Crystal & Space group & Method & Remark & Result \\
\hline
glassy Se43As28Si18S11 & - & ML-r2SCAN+rVV10 & a learned potential made the glass & energy of formation -0.2 eV atom⁻¹ \\
cubic ZrRu(110) on top of cubic HgF2(110) & - & ML-r2SCAN+rVV10 & this method failed a lab check & work of interfacial separation 4.3 J m⁻² \\
Al(110)/monolayer WSSe (S side down) & - & ML-r2SCAN+rVV10 with HSE06 band edges & this method failed a lab check & Schottky barrier Φn 0.3 eV \\
junction between GaAs1−xSbx (x = 0.75) and ZnTe on a (001) Zn0.75Cd0.25Te substrate & - & ML-HSE06 + SOC & this method failed a lab check & conduction-band edge of ZnTe above that of GaAs0.25Sb0.75 0.9 eV \\
K3MnH5 & I4/mcm & ML-r2SCAN and HSE06 & - & static dielectric constant ε0 8 \\
glassy Ta53Se30Fe9Sb8 & - & ML-r2SCAN meta-GGA & a learned potential made the glass & ε(0) 19 \\
NaBH4 (sodium tetrahydroborate) & P6_3 & ML-r2SCAN meta-GGA & - & B0 19 GPa \\
Ba2GeO4 (barium orthogermanate) & I4/mmm & ML-r2SCAN0 & without LO-TO splitting & ω_max(Γ) 562 cm^-1 \\